Compound, Space group, Theory, Remark, Result
"β-AlGaO3–β-In0.5Al1.5O3 heterointerface, strained to β-In0.25Ga1.75O3 (010)", -, an ML model of a dielectric-dependent hybrid + SOC, this method failed a lab check, valence-band edge of β-AlGaO3 above that of β-Al1.5In0.5O3 0.26 eV
BeZnGe2As4, I-4, ML-DD-RSH-CAM with spin-orbit coupling, -, predicted E_gap 1.20 eV
Mo2SnSiAs2, Pm-3m, ML-r2SCAN, -, incompressibility 153 GPa
"Al0.5625In0.4375As–InAs heterointerface, strained to AlP (110)", -, ML-HSE06 + SOC, this method failed a lab check, conduction-band edge of InAs above that of In0.4375Al0.5625As -0.57 eV